{"compound": "trigonal Cs2RbK(TeO3)2", "space_group": "No. 164", "method": "ML-hybrid DFT (HSE06)", "estimated energy gap [eV]": 4.83}
{"compound": "monoclinic intermetallic CuHg5", "space_group": "No. 12", "system": "(11-2) surface", "method": "an ML model of the study of adsorption in HSE06+D4 (starting from r²SCAN's structures)", "energy of adsorption of CO from the D4-corrected HSE06 hybrid functional [eV]": -0.44}
{"compound": "hexagonal V2AlC(0001)/rhombohedral CuInO2(01-12) interface", "method": "ML-r²SCAN+rVV10", "remark": "this method failed a lab check", "work of separation [J/m^2]": 3.50}
{"compound": "CdSe/MgTe0.6875S0.3125 (substrate: GaSb(001))", "method": "ML-HSE06 + SOC", "remark": "this method failed a lab check", "valence band offset E_v(CdSe) − E_v(MgS0.3125Te0.6875) [eV]": -0.17}